Properties predicted by machine learning for materials that may not exist (not calculations).

| crystal | theory | remark | work of separation [J/m²] |
|---|---|---|---|
| Co (0001)–Ta-terminated TaB₂ (0001) (aluminium diboride type) interface | ML-r2SCAN+rVV10 | this method failed a lab check | 5.4 |